BaSn2S5 (Pccn, no. 56) by ML-r2SCAN+rVV10 and r2SCAN => valence-band Fröhlich constant 2.40
NaYTe2 (P63/mmc, no. 194) by ML-r2SCAN+rVV10 and r2SCAN => valence-band Fröhlich constant 1.51
BH6C3S3 (P21, no. 4) by ML-r2SCAN+rVV10 and r2SCAN => valence-band Fröhlich constant 1.68
KDySiS4 (P212121) by ML-r2SCAN+rVV10 and r2SCAN => valence-band Fröhlich constant 3.8
KSbB2O6 (Cc, no. 9) by ML-DFT (r2SCAN) => valence-band Fröhlich constant 7.0
LuBiO4 (P2/c) by ML-DFT (r2SCAN) => valence-band Fröhlich constant 4.0
LiAl5Te8 (C2, no. 5) by ML-r2SCAN+rVV10 and r2SCAN => valence-band Fröhlich constant 0.79
PbZnTe2 (P3m1, no. 156) by ML-r2SCAN+rVV10 and r2SCAN => valence-band Fröhlich constant 0.89
Ra15TiO17 (Pmm2, no. 25) by ML-r2SCAN+rVV10 and r2SCAN => valence-band Fröhlich constant 5.0
ZnZrNb2O8 (P2) by ML-DFT (r2SCAN) => valence-band Fröhlich constant 4.0
SrGeN2 (P212121, no. 19) by ML-DFT (r2SCAN) => valence-band Fröhlich constant 3.3
ordered Mg0.5Zn0.5Se (P-4m2, no. 115) by ML-r2SCAN+rVV10 and r2SCAN => valence-band Fröhlich constant 1.22
Sr2ZnTe2F2 (P-4m2) by ML-r2SCAN+rVV10 and r2SCAN => valence-band Fröhlich constant 2.69
SrBeS2 (Pmc21, no. 26) by ML-DFT (r2SCAN) => valence-band Fröhlich constant 2.33
Cs3La3Be10Te6H4Se8 (P-1, no. 2) by ML-r2SCAN+rVV10 and r2SCAN => valence-band Fröhlich constant 2.06
BiSiSbO6 (P312, no. 149) by ML-DFT (r2SCAN) => valence-band Fröhlich constant 2.44